Estimated by a model fitted to DFT

Formula; Theory; Remark; Work of separation [J/m²]
hexagonal LaCu2 (10-11)/orthorhombic ZnGeN2 (100) interface; ML-estimated r2SCAN+rVV10; this method failed a lab check: work of separation; 2.8